Approximate values: calculated results with some random noise added.

The entry for the C_O–Ge_Al center in α-alumina (#167) (remark: C_O–Ge_Al(+5) may not be converged; C_O–Ge_Al(+4) may not be converged; the host may rearrange around C_O–Ge_Al(+4)) records the approximate PBE0 (+4/+5) defect level above the top of the valence band as about 1.1 eV.
In the case of V_O-mediated C_O diffusion in titanium dioxide (#141, anatase, neutral charge state), the three-dimensional diffusion barrier (upper limit) from approximate r²SCAN is about 2.1 eV.
The work of separation without relaxation for a Sc(0001) contact to single-layer Bi2Se3 (remark: the sheet didn't stay whole), according to approximate r2SCAN+rVV10, is 5.83 J/m^2.
In approximate r²SCAN, the ΔEm for migration in the (0 0 1) plane associated with Se migration by the vacancy mechanism in InGaAs2 (P-4m2, ordered zinc-blende, on As's site, paired with a vacancy of As, charge +2) (remark: The guest and the vacancy have formal charges of one sign, so they may repel, and be kept together only by the definition) is about 2.22 eV.
Turning to the Si_Al–Zr_Al center in α-alumina, the approximate HSE metastable (-1/0) defect level below the bottom of the conduction band amounts to about 0.49 eV.
The ideal work of separation with unrelaxed surfaces obtained with approximate r²SCAN for crystalline Mo3YN4 in contact with a-ZrO2, interfacial oxygen 4.5 nm⁻² (remark: a learned potential made the glass) is about 4.55 J/m^2.
Within approximate r2SCAN+rVV10 with HSE06 band edges, the n-type Schottky barrier for a PdTe2 contact to single-layer PtSe2 (remark: this method failed a lab check: a barrier's change between two contacts, against spectra) comes to about 0.64 eV.
In the approximate r2SCAN+rVV10 description of a TaS2 contact to single-layer GeSe, the work of separation without relaxation is 0.55 J/m^2.
This section concerns V_Al-mediated Ge_Al diffusion in aluminum (#225, fcc), whose 3D migration energy barrier Em in approximate r²SCAN is about 0.7 eV.
The approximate r2SCAN+rVV10 with HSE06 band edges number for the p-type Schottky barrier of Ti3B4(001) on top of Ca2Ge(100) (remark: this method failed a lab check: a barrier's change between two metals on one substrate) is about 0.2 eV.
For a Pd(100) contact to single-layer WSi2N4, the work of separation without relaxation expected from approximate r2SCAN+rVV10 is about 0.49 J/m^2.
If approximate HSE is used for the F_O–H_i center in tetragonal strontium titanate (#140) (remark: sensitive to the host's soft mode; the perfect host can distort, which the reference lacks), the resulting complex binding energy (positive means attraction) for Fermi level at the host's own trapped hole's level is -0.31 eV.
The value we adopt for the approximate r²SCAN metastable (0/+1) defect level above the top of the valence band of the C_B–H_i center in hexagonal boron nitride is about -0.40 eV.
Approximate r²SCAN predicts the lowest energy found at a separation of 4.08 Å relative to the nearest-neighbor pair (charge state 0) for the Mg_Ti–V_O center in rutile (titanium dioxide) (remark: sensitive to the host's soft mode) to be 0.60 eV.
We consider diffusion of interstitial nitrogen in aluminum arsenide (#216, zinc-blende, 1- charge state), for which the approximate HSE 3D migration energy barrier Em is 1.80 eV.
The E_seg relative to the bulk that approximate r2SCAN (VASP, relaxed) assigns to Al-doped a-Ti0.50(Si,Ge)0.50/Si0.5Ge0.5 contact sample 3 (dopant on Si site 2, plane 2, coordination: 2 Ge + 2 Si) is about -0.3 eV.
In the approximate HSE description of diffusion of interstitial helium in boron nitride (#194, hexagonal, neutral charge state), the ΔEm for migration in the (0 0 1) plane is 0.4 eV.
For a system consisting of the Σ17(410) GB of Cu with O inserted in cavity 1, the approximate r²SCAN segregation energy per defect is -0.97 eV.
